ML-r²SCAN predicts that InMn4B3O10 (No. 89) has a hole polaron binding energy of 317 meV.
ML-r²SCAN predicts that MoSn2Ba5O12 (No. 14) has a hole polaron binding energy of 312 meV.
ML-r²SCAN gives Be2Gd2PO7 (No. 113) a hole polaron binding energy of 332 meV.
ML-r2SCAN+rVV10 and r2SCAN gives Ba2SiS4 (No. 11) a hole polaron binding energy of 102 meV.
ML-r2SCAN+rVV10 and r2SCAN predicts that YN (P63/mmc) has a hole polaron binding energy of 76 meV.
ML-r²SCAN predicts that Ti3Si2GeO12 (Cmmm) has a hole polaron binding energy of 260 meV.
ML-r²SCAN gives Gd4NS3Br3 (P63mc) a hole polaron binding energy of 98 meV.
ML-r²SCAN predicts that La2Be2GeO7 (P-421m) has a hole polaron binding energy of 360 meV.